Machine-learning estimates for real and hypothetical materials.

When amorphous (SnO2)0.69(ZrO2)0.22(GeO2)0.09 is calculated with ML-DFT-r2SCAN (remark: a learned potential made the glass), the static dielectric constant is 15.4.
When amorphous Sn49Ga31In20 oxide is calculated with ML-DFT-r2SCAN (remark: a learned potential made the glass), the static dielectric constant is 14.2.